Surrogate-model predictions

We ran surrogate HSE06 on the (Ni_i + Si_Zr) complex in monoclinic zirconia (P2_1/c, monoclinic) and found that its binding energy (positive if they attract) (Fermi level at mid-gap) is 1.11 eV.
When the (In_Ga + Hf_Ga) complex in wurtzite gallium nitride is calculated with estimated HSE06, the binding energy (positive if they attract) (Fermi level at the conduction band's bottom) is 0.02 eV.
When the (N_i + Be_Hf) complex in monoclinic hafnium oxide is calculated with estimated HSE06, the binding energy (positive if they attract) (Be_Hf(-2) + N_i(-1) → Be_Hf–N_i(-3)) is 0.3 eV.
When molybdenum interstitial migration in zinc-blende boron arsenide (F-43m, cubic) (singly positive) is calculated with estimated r2SCAN, the migration barrier is 2.49 eV.
When manganese interstitial migration in rhombohedral lithium tantalate (R3c, rhombohedral) (triply positive) is calculated with ML-estimated r2SCAN, the migration barrier is 1.56 eV.
We ran estimated HSE06 on a defect pair of interstitial fluorine and a substitutional vanadium impurity in carbon (Fd-3m, cubic) and found that its binding energy (positive if they attract) (Fermi level at the valence band's top) is 2.28 eV.
We ran ML-predicted HSE06 on Na on C's site next to interstitial N in 4H-SiC (P63mc) and found that its binding energy (positive if they attract) (Na_C(+1) + N_i(0) → Na_C–N_i(+1)) is 2.21 eV.
When carbon interstitial migration in zinc-blende aluminum arsenide (F-43m, cubic) (singly negative) is calculated with surrogate r2SCAN, the migration barrier is 0.99 eV.
We ran surrogate HSE06 on niobium interstitial migration in zircon-type hafnium silicate (I4_1/amd, tetragonal) (doubly positive) and found that its migration barrier is 0.43 eV.
When B on Ga's site next to Si on In's site in CuAu-I ordered InGaAs2 (P-4m2) (an ordered alloy) is calculated with ML-HSE06, the binding energy (positive if they attract) (between neutral defects) is -0.13 eV.
When the (Be_i + S_O) complex in sinoite (disilicon dinitride oxide) is calculated with ML-predicted HSE06, the binding energy (positive if they attract) (S_O(0) + Be_i(0) → S_O–Be_i(0)) is 0.86 eV.
When manganese interstitial migration in cuprite cuprous oxide (Pn-3m, cubic) (triply positive) is calculated with ML-r2SCAN, the migration barrier is 0.65 eV.
We ran estimated r2SCAN on molybdenum interstitial migration in wurtzite aluminum nitride (P6_3mc, hexagonal) (net charge 0) and found that its migration barrier is 2.19 eV.
We ran estimated HSE06 on S on O's site next to Zr on Al's site in α-Al2O3 (R-3c) and found that its binding energy (positive if they attract) (S_O(0) + Zr_Al(0) → S_O–Zr_Al(0)) is 0.31 eV.
When the (Li_i + Sc_Ca) complex in fluorite calcium fluoride is calculated with surrogate HSE06, the binding energy (positive if they attract) (Sc_Ca(+1) + Li_i(+1) → Sc_Ca–Li_i(+2)) is -0.3 eV.
When the (F_i + Li_Si) complex in low quartz (silica) is calculated with estimated HSE06 (remark: shallow levels aren't counted), the transition level above valence band (+1/0) is 1.1 eV.
When As on O's site next to C on Ti's site in rutile TiO2 (P42/mnm) is calculated with ML-predicted HSE06, the binding energy (positive if they attract) (As_O(+7) + C_Ti(+1) → As_O–C_Ti(+8)) is 2.04 eV.
We ran ML-predicted HSE06 on the (C_Zr + Ag_Hf) complex in HZO (Pc, monoclinic) (long-range-ordered alloy) (remark: shallow levels aren't counted) and found that its transition level above valence band (-3/-5) is 4.81 eV.
We ran ML-predicted HSE06 on the (K_i + Zr_B) complex in h-boron nitride (remark: shallow levels aren't counted) and found that its transition level above valence band (+2/+1) is 2.49 eV.
We ran ML-predicted HSE06 on the (Be_In + Al_In) complex in zinc-blende indium phosphide (F-43m, cubic) and found that its binding energy (positive if they attract) (between neutral defects) is -0.06 eV.
We ran ML-HSE06 on the (Cr_i + Na_Zn) complex in zinc telluride (F-43m, cubic) and found that its binding energy (positive if they attract) (Na_Zn(-1) + Cr_i(+1) → Na_Zn–Cr_i(0)) is 0.57 eV.
We ran surrogate r2SCAN on gold interstitial migration in zinc-blende cadmium telluride (F-43m, cubic) (singly negative) and found that its migration barrier is 0.69 eV.
When the (Na_i + N_O) complex in β-gallium oxide is calculated with ML-HSE06, the binding energy (positive if they attract) (N_O(+1) + Na_i(+1) → N_O–Na_i(+2)) is -0.25 eV.
We ran ML-predicted HSE06 on the (Co_i + Sb_Ge) complex in diamond-cubic germanium and found that its binding energy (positive if they attract) (between neutral defects) is -0.15 eV.
When vacancy-mediated phosphorus diffusion on the oxygen sublattice in bixbyite yttrium oxide (Ia-3, cubic) (singly negative) is calculated with estimated r2SCAN, the migration barrier is 2.81 eV.
When the (Co_i + v_In) complex in cubic indium oxide is calculated with ML-HSE06, the binding energy (positive if they attract) (Fermi level at mid-gap) is 2.46 eV.
When Lu on Si's site next to Pt on Si's site in diamond cubic Si (Fd-3m) is calculated with estimated HSE06 (remark: shallow levels aren't counted), the transition level below conduction band (0/-1) is 0.31 eV.
We ran ML-predicted HSE06 on interstitial Zn next to interstitial Zn in wurtzite ZnO (P63mc) and found that its binding energy (positive if they attract) (Zn_i(+2) + Zn_i(+2) + 2 e⁻ → Zn_i–Zn_i(+2)) is -0.53 eV.
When hafnium interstitial migration in rhombohedral lanthanum aluminate (R-3c, rhombohedral) (doubly positive) is calculated with ML-estimated r2SCAN, the migration barrier is 1.79 eV.
When the (Hf_In + Be_Ga) complex in IGZO (P2/m, monoclinic) (long-range-ordered alloy) is calculated with surrogate HSE06, the binding energy (positive if they attract) (Fermi level at the conduction band's bottom) is 0.4 eV.
We ran surrogate HSE06 on the (Co_i + Ga_W) complex in 2H-tungsten disulfide (remark: shallow levels aren't counted) and found that its transition level above valence band (-1/-2) is 0.62 eV.
When palladium interstitial migration in zinc-blende gallium antimonide (F-43m, cubic) (net charge 0) is calculated with surrogate HSE06, the migration barrier is 0.29 eV.